# Values estimated by a neural network for real and hypothetical materials (not calculations)

1. (011̄2)-oriented Lu₃Mn₄ surface [#148]: ML-r2SCAN+rVV10 work function 3.40 eV
2. In4Ge3O12 [P1], In and Ge on each other's sites, charge: 0: ML-r2SCAN meta-GGA energy to exchange two nearby atoms 1.37 eV
3. a-GeAsSeS (atomic ratio Ge:As:Se:S = 43:4:27:26): ML-HSE06 hybrid DFT (remark: a learned potential made the glass) estimated gap without tail states 2.09 eV
4. a-GeAsSb (atomic ratio Ge:As:Sb = 15:79:6): ML-r2SCAN+D3 (remark: a learned potential made the glass) estimated gap without tail states 1.33 eV